According to ML-r2SCAN, tetragonal FeN$_{2}$Pt (P4/mmm) has an Im ε$_{inter}$ at ħω = 1.25 eV of 23.4.
According to ML-r2SCAN, orthorhombic LaCoW$_{4}$ (Cmmm) has an Im ε$_{inter}$ at ħω = 1.25 eV of 39.4.
At the ML-r2SCAN level, La5ScVGa7Pt8 (C2/m) shows an Im ε$_{inter}$ at ħω = 1.25 eV of 29.5.
At the ML-r2SCAN level, CaRh2Ga2B (P4/mmm) shows an Im ε$_{inter}$ at ħω = 1.25 eV of 21.0.
At the ML-r2SCAN level, monoclinic MgPd$_{6}$Zn$_{5}$ (P2$_{1}$/m) shows an Im ε$_{inter}$ at ħω = 1.25 eV of 14.0.
According to ML-r2SCAN, Th3Sc2Si4 (C2/m) has an Im ε$_{inter}$ at ħω = 1.25 eV of 27.0.
At the ML-r2SCAN level, tetragonal KNiCoSe$_{2}$ (I-4m2) shows an Im ε$_{inter}$ at ħω = 1.25 eV of 8.3.
According to ML-r2SCAN, Zr8Re2O (C2/m) has an Im ε$_{inter}$ at ħω = 1.25 eV of 32.0.